Surrogate-model predictions for real and hypothetical materials (not calculations).

O40Ra30Sn3Ti2 [Fm-3m], at 300 kelvin by ML-r2SCAN -> lattice thermal conductivity κ_l in the absence of isotopic disorder 1.08 W/m-K
GeMn4Pd3 [Pmm2] by ML-r2SCAN -> Drude plasma frequency 3.15 eV
GeIn2SiSr [P3m1] by ML-r2SCAN -> heat of formation -0.33 eV atom⁻¹
Ba2Ge2N6Sr3 [C2/c], (010) slab by ML-r2SCAN -> ionisation energy 2.11 eV
CaCo6Y12 [Im-3], (100) slab by ML-r2SCAN -> work function φ 2.97 eV
SrHfO3–Pb0.5Sr0.5HfO3 heterointerface on a (001) Ba0.5Sr0.5ZrO3 substrate by an ML model of a dielectric-dependent hybrid + spin-orbit coupling (remark: this method failed a lab check) -> barrier height for electrons going from SrHfO3 to Sr0.5Pb0.5HfO3 -0.88 eV
CsCO2F [P21/m] by ML-r2SCAN -> heat of formation -2.00 eV atom⁻¹
KNbO3–Pb0.5Ba0.5TiO3 heterointerface on a (001) SrTiO3 substrate by an ML model of a dielectric-dependent hybrid + spin-orbit coupling (remark: this method failed a lab check) -> barrier height for holes going from KNbO3 to Ba0.5Pb0.5TiO3 -1.03 eV
a-Ag–In–S (22 at.% Ag, 4 at.% In and 74 at.% S) by ML-r2SCAN with HSE06's shift (remark: a learned potential made the glass; this method failed a lab check) -> estimated Tauc optical gap 1.17 eV
a-Si-Sc-Sr-Y-O-N (cation ratio Si:Sc:Sr:Y = 64:15:15:6, N/(N+O) = 0.4) by ML-r2SCAN (remark: a learned potential made the glass) -> formation energy E_f -2.37 eV atom⁻¹
Au5RaZn2Zr6 [Pmm2] by ML-r2SCAN -> rigidity modulus 31.5 GPa
SrRh4Sn2 [P42/mnm], (110) surface by ML-r2SCAN -> r²SCAN adsorption energy of NH3 -0.98 eV
K3Zr2In2Ag3O10 [P2/c] by ML-r2SCAN -> estimated VBM–CBM gap 2.05 eV
interface between Ru(0001) and CdF2(111) by ML-r2SCAN+rVV10 with HSE06 band edges -> φ_Bn 0.63 eV
Al3GaGe3Pd10Sc3 [Cm] by ML-r2SCAN -> bulk resistivity at room temperature 32.5 uOhm cm
Ir3Zn5 [Cmmm], (132) slab by ML-r2SCAN -> work function φ 4.81 eV